BaGa₄O₇ in #15, neutral Ga vacancy, μ_Ga at the Ga-rich limit / ML-r²SCAN / E_form 8.78 eV
K3Sr2OsO6 in C2/m, neutral O vacancy, O-rich / ML-r²SCAN / E_form 4.88 eV
Cd₂TiSiAs₄ in #82, neutral As vacancy, μ_As at the As-rich limit / ML-r²SCAN+rVV10 / E_form 2.60 eV
Th₇Hf₃O₂₀ in #1, neutral Hf vacancy, μ_Hf at the Hf-rich limit / ML-r²SCAN / E_form 15.47 eV
BaCdP₄O₁₂ in #14, neutral Cd vacancy, μ_Cd at the Cd-rich limit / ML-r²SCAN / E_form 7.98 eV
KCdTe in P63/mmc, neutral Cd vacancy, Cd-rich / ML-r²SCAN+rVV10 / E_form 0.89 eV
Sc₂TaN in #63, neutral Ta vacancy, μ_Ta at the Ta-rich limit / ML-r²SCAN / E_form 2.43 eV
AlW₆N₉ in #193, neutral N vacancy, μ_N at the N-rich limit / ML-r²SCAN / E_form 2.38 eV
InHf₂(PO₄)₃ in #167, neutral O vacancy, μ_O at the O-rich limit / ML-r²SCAN / E_form 5.14 eV
BaRh(SO₄)₂ in #2, neutral O vacancy, μ_O at the O-rich limit / ML-r²SCAN / E_form 2.47 eV
HfTiC₂ in #84, neutral C vacancy, μ_C at the C-rich limit / ML-r²SCAN / E_form 0.87 eV
La₃SbN₂ in #11, neutral N vacancy, μ_N at the N-rich limit / ML-r²SCAN / E_form 2.90 eV
CaMgV2O7 in R-3m, neutral V vacancy, V-rich / ML-r²SCAN / E_form 12.25 eV
Ba₉Bi₃N₂ in #164, neutral N vacancy, μ_N at the N-rich limit / ML-r²SCAN / E_form 2.25 eV
antiperovskite Ba₃PbN, neutral N vacancy, μ_N at the N-rich limit / ML-r²SCAN / E_form 0.37 eV
CaNi₃O₄ in #223, neutral O vacancy, μ_O at the O-rich limit / ML-r²SCAN / E_form 4.10 eV
Cu₈HfTi₇S₂₄ in #3, neutral S vacancy, μ_S at the S-rich limit / ML-r²SCAN / E_form 0.39 eV
Mg₂GaSi in #38, neutral Mg vacancy, μ_Mg at the Mg-rich limit / ML-r²SCAN / E_form 0.87 eV
K₃Pb₂O₄ in #63, neutral O vacancy, μ_O at the O-rich limit / ML-r²SCAN+U / E_form 2.09 eV
Lu2YN3 in Immm, neutral N vacancy, N-rich / ML-r²SCAN / E_form 3.19 eV
MnRu₄Al₃ in #123, neutral Mn vacancy, μ_Mn at the Mn-rich limit / ML-r²SCAN / E_form 3.12 eV
Sc8GeH7Ir21Pt2 in Pm-3m, neutral H vacancy, H-rich / ML-r²SCAN / E_form 0.91 eV
Ba₄Cd₇Te₇Se₃ in #2, neutral Cd vacancy, μ_Cd at the Cd-rich limit / ML-r²SCAN+rVV10 / E_form 0.75 eV
MgHgSe2 in Pmn21, neutral Se vacancy, Se-rich / ML-r²SCAN+rVV10 / E_form 1.87 eV
K2CuGaS3 in C2/m, neutral K vacancy, K-rich / ML-r²SCAN+rVV10 / E_form 2.84 eV
ErCrN₂ in #62, neutral N vacancy, μ_N at the N-rich limit / ML-r²SCAN / E_form 2.20 eV
Ca₃Ga₁₂Fe₄As₂₄Ru₈ in #146, neutral Ca vacancy, μ_Ca at the Ca-rich limit / ML-r²SCAN / E_form 3.61 eV
BaNi₂In₂ in #63, neutral Ba vacancy, μ_Ba at the Ba-rich limit / ML-r²SCAN / E_form 2.65 eV
Mg₃NbGeRu₂ in #186, neutral Ru vacancy, μ_Ru at the Ru-rich limit / ML-r²SCAN / E_form 1.70 eV
Zn₇Ni₇B₄O₁₂ in #3, neutral O vacancy, μ_O at the O-rich limit / ML-r²SCAN / E_form 4.48 eV
HfAl₁₂ in #225, neutral Hf vacancy, μ_Hf at the Hf-rich limit / ML-r²SCAN / E_form 1.99 eV
Ba2Ag3Ga5 in P-4m2, neutral Ba vacancy, Ba-rich / ML-r²SCAN / E_form 3.19 eV